Approximate values from a learned model for known or invented materials

[ML-r²SCAN+rVV10] P-3m1 CaCd2Sb2(0001) on P4/mmm TiAl(101) (remark: this method failed a lab check): ideal work of separation (W_sep) = 1.54 J m-2
[ML-r²SCAN+rVV10] C2/m In2Si2O7(110) on a P-3c1 Mg4Nb2O9(0001) substrate (remark: this method failed a lab check): ideal work of separation (W_sep) = 1.30 J m-2
[ML-r²SCAN+rVV10] Fm-3m PbS(100) on a Fm-3m CaSe(100) substrate, fit 2 (remark: this method failed a lab check): ideal work of separation (W_sep) = 0.60 J m-2
[ML-r²SCAN+rVV10] Fm-3m Al(100) on a R-3c AlF3(01-12) substrate (remark: this method failed a lab check): ideal work of separation (W_sep) = 0.29 J m-2